Properties predicted by machine learning for materials that may not exist (not simulated directly)

With ML-DFT-HSE06, we obtain for Na2Be8Zn7RhS21 in C2/c a high-frequency dielectric constant ε∞ of 5.75.
Calculations on SiGe covered by a-TaYO4 with ML-r²SCAN with hybrid band edges (remark: a learned potential made the glass; this method failed a lab check) yield a conduction band offset (insulator relative to the semiconductor) of 1.58 eV.
Calculations on germanium diffusing interstitially in hexagonal HfZnGe in P-62m (path: the easiest) with ML-r²SCAN on a learned potential's paths yield an E_mig of 0.59 eV.
With ML-r²SCAN+rVV10, we obtain for the interchange of one Mn atom and one Fe atom in tetragonal MnFeTe2 in I-42d (charge: 0) a swap energy ΔE_swap for two nearby atoms of 0.17 eV.